Surrogate-model predictions

Task: estimate the estimated r2SCAN result for vacancy-assisted Be on Ca sites (with V_Ca), q = -2 in CaF2 (fluorite-type).
Answer: migration barrier 1.34 eV

Q: What does ML-estimated HSE06 give for the nearest-neighbour configuration of the V_O defect and an interstitial Ga atom in beta-Ga2O3 in C2/m?
A: The reaction energy gain for v_O(+2) + Ga_i(+3) → v_O–Ga_i(+5) is -1.46 eV.

Task: estimate the ML-HSE06 result for the Nb_La-H_i pair in rhombohedral LaAlO3 in R-3c (remark: shallow levels aren't counted).
Answer: distance of the +3/+2 level below the conduction band 2.24 eV

Q: What does ML-predicted HSE06 give for Y on Mg's site next to interstitial Ni in rock-salt MgO?
A: The energy released by the reaction Y_Mg(+1) + Ni_i(+2) → Y_Mg–Ni_i(+3) is -1 eV.

Q: What does ML-HSE06 give for yttrium substituting for hafnium beside a sulfur atom occupying an oxygen site in monoclinic HfO2 in P21/c (remark: shallow levels aren't counted)?
A: The energy of the +7/+5 transition above the valence band top is 0.54 eV.

Task: estimate the ML-estimated r2SCAN result for migration of interstitial Zr in GaSb in F-43m (zinc-blende, charge +2).
Answer: migration barrier 1.46 eV

Task: estimate the ML-HSE06 result for the As_In-N_P complex in zinc-blende InP in F-43m.
Answer: complex binding energy with E_F at the valence band's top -0.08 eV

Q: What does ML-predicted HSE06 give for P substituting for Ge beside N substituting for Ge in diamond-cubic Ge?
A: The binding energy of the neutral pair is 1.47 eV.

Q: What does ML-estimated r2SCAN give for Ni on the Zn site paired with a Zn vacancy in charge state -2 in zinc-blende ZnS?
A: The hopping barrier for long-range diffusion is 1.32 eV.

Q: What does surrogate HSE06 give for As_int in charge state +1 in diamond?
A: The energy barrier for diffusion (excluding formation) is 4.57 eV.

Q: What does ML-HSE06 give for one Ge atom in place of a host Al atom next to a single Ni interstitial in α-Al2O3 (remark: shallow levels aren't counted)?
A: The transition level for -1/-3 relative to the VBM is 7.46 eV.

Q: What does surrogate HSE06 give for a single Zn atom replacing Hf next to interstitial F in HfSiO4 in I41/amd?
A: The complex binding energy for total charge +1 is 1.1 eV.

Task: estimate the ML-estimated HSE06 result for the N monovacancy as a nearest neighbour of a single In atom replacing Si in β-Si3N4.
Answer: defect-pair binding energy for In_Si(-1) + v_N(+3) → In_Si–v_N(+2) 3.21 eV

Task: estimate the ML-predicted HSE06 result for P on In's site next to interstitial C in bixbyite In2O3 in Ia-3.
Answer: binding energy of the pair in charge state 0 2.65 eV

Q: What does surrogate r2SCAN give for the +1 state of Au on Si moving with a neighbouring V_Si in 3C-SiC?
A: The long-range migration barrier is 4.13 eV.

Task: estimate the ML-predicted HSE06 result for I on O's site next to W on Zr's site in monoclinic ZrO2 in P21/c (remark: shallow levels aren't counted).
Answer: energy of the -1/-2 transition below the conduction band bottom 0.34 eV

Task: estimate the ML-r2SCAN result for Fe substituting Zn and migrating via a Zn vacancy, q = -3 in ZnTe in F-43m (zinc-blende).
Answer: rate-limiting migration barrier 1.22 eV

Task: estimate the surrogate r2SCAN result for the interstitial Si atom carrying total charge -2 in litharge-type SnO.
Answer: long-range migration barrier 0.84 eV

Task: estimate the ML-HSE06 result for a complex of Ca at a B site and Na in place of one B atom in bulk hexagonal BN (remark: shallow levels aren't counted).
Answer: position of the 0/-1 level above the VBM 2.22 eV

Q: What does estimated r2SCAN give for the Pd interstitial in the 0 charge state in zircon, ZrSiO4?
A: The hopping barrier for long-range diffusion is 0.12 eV.

Q: What does ML-predicted HSE06 give for Ag on Mo's site next to Sn on Mo's site in 2H-MoS2 in P63/mmc?
A: The binding energy (attraction positive) for Ag_Mo(0) + Sn_Mo(0) → Ag_Mo–Sn_Mo(0) is 0.35 eV.

Task: estimate the estimated r2SCAN result for Mo(i)(+4) in wurtzite ZnO.
Answer: migration energy 1.36 eV

Task: estimate the surrogate HSE06 result for one N atom in place of a host Al atom with C occupying one Al site as its nearest neighbour in wurtzite AlN.
Answer: pair binding energy for a Fermi level at the valence band's top 0.4 eV

Task: estimate the ML-predicted r2SCAN result for the -3 state of Sc-site B with an adjacent Sc vacancy in bixbyite Sc2O3.
Answer: migration barrier 2.04 eV

Task: estimate the ML-HSE06 result for the Ca-on-Ti substitution as a nearest neighbour of the In_Ti substitutional defect in anatase TiO2 in I41/amd (remark: shallow levels aren't counted).
Answer: position of the 0/-1 level above the VBM 0.92 eV

Task: estimate the estimated HSE06 result for the Li_Ti substitutional defect and an extra Cl atom between lattice sites side by side in tetragonal SrTiO3.
Answer: binding energy (positive if they attract) (Li_Ti(-3) + Cl_i(+1) → Li_Ti–Cl_i(-2)) 0.76 eV

Task: estimate the ML-HSE06 result for substitutional Si on the Hf site in the first coordination shell of Se on the O sublattice in Hf0.5Zr0.5O2 in hafnia's polar orthorhombic form, with Hf and Zr in alternate (001) planes (remark: shallow levels aren't counted).
Answer: transition level for +4/+2 relative to the VBM 1.52 eV

Task: estimate the ML-HSE06 result for the nearest-neighbour configuration of P occupying one O site and one Zr atom in place of a host La atom in A-type La2O3.
Answer: binding energy (positive if they attract) (between neutral defects) 2.96 eV

Q: What does ML-estimated HSE06 give for a complex of a potassium atom at an interstitial site and a Ni_i interstitial in diamond cubic Si?
A: The charge-neutral pair binding energy is 0.04 eV.

Q: What does estimated HSE06 give for a Cu_i interstitial beside substitutional Ge on the Y sublattice in cubic Y2O3 in Ia-3 (remark: shallow levels aren't counted)?
A: The transition level below conduction band (-3/-4) is 0.02 eV.

Task: estimate the surrogate HSE06 result for the Br-on-S substitution with one Co atom in an interstitial position as its nearest neighbour in 2H-WS2 in P63/mmc.
Answer: charge-neutral pair binding energy 0 eV

Q: What does ML-estimated HSE06 give for the As_N-Ni_i complex in wurtzite GaN?
A: The reaction energy gain for As_N(0) + Ni_i(+1) → As_N–Ni_i(+1) is 0.31 eV.